Machine-learning estimates, not calculations

1. monoclinic HfO2, B_Hf-N_O pair: surrogate HSE06 neutral-state association energy 2.45 eV
2. 4H-SiC (P63mc), nearest-neighbour pair of S substituting for C and S on the C sublattice: estimated HSE06 binding energy in the neutral charge state 0.27 eV